Machine-learning estimates, not calculations

| crystal | symmetry | case | method | remark | result |
|---|---|---|---|---|---|
| 4H-SiC | - | C-Cu pair ($\mathrm{C_{Si}}$–$\mathrm{Cu_{i}}$) | surrogate HSE06 hybrid DFT | - | binding energy E$_{b}$ for ($\mathrm{C_{Si}}$–$\mathrm{Cu_{i}}$) (q = -1) formed from $\mathrm{C_{Si}}$ (q = 0) + $\mathrm{Cu_{i}}$ (q = -1) (energy cost of separating the pair) 1.47 eV |
| monoclinic HfO$_{2}$ | - | Li-C pair ($\mathrm{Li_{Hf}}$–$\mathrm{C_{i}}$) | ML-predicted HSE06 hybrid DFT | shallow levels aren't counted | E(-1/-2) - E$_{VBM}$ 3.96 eV |
| zircon-type ZrSiO$_{4}$ | - | vacancy-Be pair ($\mathrm{V_{Si}}$–$\mathrm{Be_{i}}$) | ML-predicted HSE06 hybrid DFT | - | binding energy E$_{b}$ for E$_{F}$ at the VBM (energy cost of separating the pair) 2.26 eV |
| fluorite CaF$_{2}$ | - | P-Re pair ($\mathrm{P_{Ca}}$–$\mathrm{Re_{Ca}}$) | ML-predicted HSE06 hybrid DFT | - | binding energy E$_{b}$ for ($\mathrm{P_{Ca}}$–$\mathrm{Re_{Ca}}$) (q = +2) formed from $\mathrm{P_{Ca}}$ (q = +1) + $\mathrm{Re_{Ca}}$ (q = +1) (energy cost of separating the pair) 0.76 eV |
| wurtzite GaN | - | Ge-Be pair ($\mathrm{Ge_{Ga}}$–$\mathrm{Be_{i}}$) | ML-predicted HSE06 hybrid DFT | shallow levels aren't counted | E(+3/+1) - E$_{VBM}$ 2.68 eV |
| rutile SnO$_{2}$ | - | Sc-F pair ($\mathrm{Sc_{Sn}}$–$\mathrm{F_{i}}$) | surrogate HSE06 hybrid DFT | - | binding energy E$_{b}$ for neutral defects (energy cost of separating the pair) 1.01 eV |
| monoclinic ZrO2 | P21/c | Be on Zr's site next to Cl on O's site | ML-predicted HSE06 hybrid DFT | - | binding energy E$_{b}$ for Fermi level at the host's own trapped hole's level (energy cost of separating the pair) 1.64 eV |
| monoclinic Ga$_{2}$O$_{3}$ | - | P-N pair ($\mathrm{P_{Ga}}$–$\mathrm{N_{i}}$) | estimated HSE06 hybrid DFT | shallow levels aren't counted | E(+3/+1) - E$_{VBM}$ 1.55 eV |
| zinc-blende GaAs | F$\bar{4}$3m | Mn dopant on a Ga site paired with a vanadium interstitial | surrogate HSE06 hybrid DFT | - | binding energy E$_{b}$ for ($\mathrm{Mn_{Ga}}$–$\mathrm{vanadium_{i}}$) (q = +1) formed from $\mathrm{Mn_{Ga}}$ (q = -1) + $\mathrm{vanadium_{i}}$ (q = +2) (energy cost of separating the pair) 1.15 eV |
| wurtzite AlN | P6$_{3}$mc | Fe-Li pair ($\mathrm{Fe_{Al}}$–$\mathrm{Li_{i}}$) | ML-predicted HSE06 hybrid DFT | shallow levels aren't counted | E$_{CBM}$ - E(+1/0) 3.15 eV |
| α-Al2O3 | R-3c | Sn on Al's site next to a vacancy of Al | surrogate HSE06 hybrid DFT | - | binding energy E$_{b}$ for ($\mathrm{Sn_{Al}}$–$\mathrm{V_{Al}}$) (q = -2) formed from $\mathrm{Sn_{Al}}$ (q = +1) + $\mathrm{V_{Al}}$ (q = -3) (energy cost of separating the pair) 1.73 eV |
| tetragonal SrTiO$_{3}$ | I4/mcm | Al-Sb pair ($\mathrm{Al_{Sr}}$–$\mathrm{Sb_{Sr}}$) | surrogate HSE06 hybrid DFT | - | binding energy E$_{b}$ for ($\mathrm{Al_{Sr}}$–$\mathrm{Sb_{Sr}}$) (q = -1) formed from $\mathrm{Al_{Sr}}$ (q = 0) + $\mathrm{Sb_{Sr}}$ (q = -1) (energy cost of separating the pair) 0.24 eV |